Calculated results with some random noise added

monoclinic ZrO2 (P21/c), Ge_Zr-N_O pair by approximate HSE06 => -1/-3 transition level relative to the CBM (downward) 0.8 eV
tetragonal SrTiO3, aluminum in place of one titanium atom by approximate HSE06 (remark: sensitive to the host's soft mode; the perfect host can distort, which the reference lacks) => +1/-1 level below the conduction band minimum 3.18 eV
polar orthorhombic HfO2 (Pca21), nearest-neighbor pair of an O atom at an interstitial site and substitutional Si on the Hf sublattice by approximate HSE06 => depth of the +2/+1 level below the CBM 5.2 eV
diamond cubic Si, extra, interstitial O atom beside an extra, interstitial C atom by approximate HSE06 => transition level below conduction band (+1/0) 0.65 eV
θ-Al2O3, Mg substituting for Al by approximate HSE06 => E_C − ε(+1/0) 6.58 eV
low quartz (SiO2), C_Si-K_i complex by approximate HSE06 => ε(+1/0) measured down from the conduction band edge 2.27 eV
Si2N2O (Cmc21), B-on-Si substitution and B occupying one Si site on neighbouring sites by approximate HSE06 (remark: the host may rearrange around B_Si–B_Si(+1); the host may rearrange around B_Si–B_Si(0)) => transition level below conduction band (+1/0) 5.64 eV
HfZrO4 (Pc), La_Hf-Y_Hf complex, an ordered alloy by approximate HSE06 => 0/-2 level below the conduction band minimum 4.64 eV
2H-MoS2 (P63/mmc), W-on-Mo substitution in the first coordination shell of a single Mo vacancy by approximate HSE06 => charge transition level (0/-1) below the conduction band minimum 1.33 eV
wurtzite AlN, Mg on Al's site next to interstitial H by approximate HSE06 => transition level below conduction band (0/-2) 1.74 eV
cubic BN, nearest-neighbor pair of the N vacancy and a Mg_B substitution by approximate HSE06 => +2/+1 transition level relative to the CBM (downward) 4.97 eV
Ge-I, complex of B at a Ge site and a missing Ge atom by approximate HSE06 => -1/-2 thermodynamic level below the CBM 0.05 eV